ML-r2SCAN+rVV10 gives monolayer SnO on TaSe2 a rigid work of separation of 0.25 J/m^2. ML-r2SCAN on a learned potential's paths gives Nb migration by the vacancy mechanism in Nb in P42/mnm (path: the easiest) an activation energy for migration of 0.40 eV. ML-HSE06 predicts that BaZnOS in Pca21 has an electronic dielectric constant of 4.31. ML-r2SCAN+rVV10 with HSE06 band edges gives α-In$_2$Se$_3$ monolayer (octahedral In down)/Co(0001) (remark: this method failed a lab check) an n-type SBH of -0.31 eV. ML-r2SCAN predicts that a neutral S vacancy in ZnS in P3m1 (S-rich) has a ΔE$_f$ of 3.96 eV. ML-r2SCAN predicts that the Cu$_3$WTe$_4$(100) surface in P-43m (from the bulk band edges) has an ionization energy of 4.39 eV. ML-r2SCAN with HSE06's shift gives a-Al$_2$O$_3$-HfO$_2$-TiO$_2$ (32.5 mol% Al$_2$O$_3$ and 26.5 mol% TiO$_2$, balance HfO$_2$) (remark: a learned potential made the glass; this method failed a lab check) a predicted Tauc band gap of 4.34 eV. ML-r2SCAN+rVV10 predicts that a-H$_{53}$Fe$_{27}$Si$_{20}$ (mass density 2.051 g cm⁻³) (remark: a learned potential made the glass) has a Young's modulus E of 113 GPa. ML-r2SCAN+rVV10 gives the Cs$_2$MoO$_4$(110) surface in C2/m an ionization energy of 5.69 eV. ML-r2SCANh gives Zn2GdSbO6 in R3 (remark: without LO-TO splitting) a highest phonon wavenumber at q = 0 (without LO–TO splitting) of 710 cm-1. ML-r2SCAN predicts that SrPd$_2$Bi$_2$ in P2$_1$/m has an electrical resistivity at 300 K of 41.5 uOhm cm. ML-r2SCAN predicts that LiTi$_3$AlGeC$_3$ in R3m has an electrical resistivity at 300 K of 23.9 uOhm cm.